monolayer InSe on Zr(0001) | ML-r2SCAN+rVV10 with HSE06 band edges (remark: this method failed a lab check) | n-SBH: 0.98 eV
1L-BiOBr on a Rh (111) electrode | ML-r2SCAN+rVV10 with HSE06 band edges (remark: this method failed a lab check) | n-SBH: -0.33 eV